Surrogate-model predictions for materials that may not exist (not calculations):

compound; space group; functional; modulus of rigidity [GPa]
BeSn2Te3As4; P-31m; ML-r²SCAN+D4; 19.3